formula	symmetry	method	electron work function [eV]
Ca2La3Pd2 (20-1) surface	C2/m, monoclinic	ML-r²SCAN	2.74